# Estimates from a network trained on simulations (not simulated directly)

Calculations on amorphous lanthanum aluminum hafnium oxide (La0.82Al0.12Hf0.06O1.53) with ML-r2SCAN+rVV10 (remark: a learned potential made the glass) yield a formation energy of -3.65 eV/atom.

Calculations on Mg7Cu2Y3 (space group R-3m, #166) with ML-r2SCAN yield a formation energy of -0.09 eV per atom.

With ML-r2SCAN+rVV10, we obtain for Ga2SnTe4 (space group P21) an electron effective mass of 0.42 electron masses.

With ML-r2SCAN, we obtain for AlLaSrS4 (space group P2_1/m, #11) (calculated at 300 K) an isotopically pure lattice thermal conductivity of 1.07 W/(m K).

Calculations on the (10-10) surface of Hf2N2Se (space group P-3m1, #164) (from the bulk band edges) with ML-HSE06 yield an ionization energy of 5.87 eV.

With ML-r2SCAN, quasi-harmonic to first order, we obtain for AlLaRb3F9 (space group Fd-3m, #227) a mean linear thermal expansion at 300 K by r2SCAN of 22.0 10⁻⁶/K.

With ML-r2SCAN+rVV10 with HSE06 band edges, we obtain for the Bi_i defect in Bi2Ca4O (space group I4mm, #107) (at the allowed chemical potentials that minimize its formation energy) (remark: further charges may be stable) a formation energy with Fermi level in mid gap of 2.39 eV.

With ML-r2SCAN, we obtain for MnRuTiSc (space group F-43m) a shear modulus of 45.8 GPa.